Surrogate-model predictions

ML-hybrid DFT (HSE06) run on 4H-SiC (P63mc), Se on Si's site next to interstitial Cr (remark: shallow levels aren't counted) finished: transition level above valence band (+3/+2) = 0.71 eV
ML-hybrid DFT (HSE06) run on wurtzite GaN, F atom occupying a N lattice site paired with an Y atom occupying a Ga lattice site (remark: shallow levels aren't counted) finished: transition level above valence band (+2/0) = 2.54 eV
ML-predicted hybrid DFT (HSE06) run on rutile SnO2 (P4_2/mnm, no. 136), As atom occupying a Sn lattice site paired with an In atom occupying a Sn lattice site (remark: shallow levels aren't counted) finished: transition level above valence band (+1/0) = 0.33 eV
ML-hybrid DFT (HSE06) run on 2H-AlN, C atom occupying a N lattice site paired with a Zn atom occupying an Al lattice site (remark: shallow levels aren't counted) finished: transition level above valence band (+2/0) = 1.11 eV
surrogate hybrid DFT (HSE06) run on alpha-Al2O3 (R-3c), Cl on O's site next to interstitial vanadium (V, which isn't a vacancy) (remark: shallow levels aren't counted) finished: transition level above valence band (+2/+1) = 5.66 eV
ML-estimated hybrid DFT (HSE06) run on ferroelectric orthorhombic HfO2, Al atom occupying a Hf lattice site paired with an interstitial N atom (remark: shallow levels aren't counted) finished: transition level above valence band (+3/+2) = 0.97 eV
estimated hybrid DFT (HSE06) run on α-quartz SiO2, Sb atom occupying a Si lattice site paired with a Zr atom occupying a Si lattice site (remark: shallow levels aren't counted) finished: transition level above valence band (+1/-1) = 4.53 eV
estimated hybrid DFT (HSE06) run on orthorhombic Si2N2O (Cmc2_1, no. 36), Ge atom occupying a Si lattice site paired with a Ta atom occupying a Si lattice site (remark: shallow levels aren't counted) finished: transition level above valence band (+1/-1) = 4.19 eV
estimated hybrid DFT (HSE06) run on baddeleyite (ZrO2), Si atom occupying a Zr lattice site paired with a Zr-on-O antisite (remark: shallow levels aren't counted) finished: transition level above valence band (+1/0) = 3.82 eV
estimated hybrid DFT (HSE06) run on beta-Si3N4, Ba atom occupying a Si lattice site paired with an interstitial C atom (remark: shallow levels aren't counted) finished: transition level above valence band (-1/-2) = 3.47 eV
ML-predicted hybrid DFT (HSE06) run on β-Ga2O3 (C2/m, no. 12), Nb atom occupying a Ga lattice site paired with a Sr atom occupying a Ga lattice site (remark: shallow levels aren't counted) finished: transition level above valence band (+1/0) = 3.3 eV
ML-hybrid DFT (HSE06) run on monoclinic ordered Hf0.5Zr0.5O2 (Pc, no. 7), N atom occupying an O lattice site paired with a Se atom occupying an O lattice site, ordered arrangement of the alloy atoms (remark: shallow levels aren't counted) finished: transition level above valence band (+1/-1) = 2.56 eV